## junction between lanthanum scandate and K$_{x}$Ag$_{1-x}$TaO$_{3}$ (x = 0.5), pseudomorphic on Ca$_{0.5}$Pb$_{0.5}$SnO$_{3}$(001)
an ML model of a dielectric-dependent hybrid with spin–orbit coupling results
remark: this method failed a lab check
valence band offset of LaScO$_{3}$ with respect to K$_{0.5}$Ag$_{0.5}$TaO$_{3}$: -0.26 eV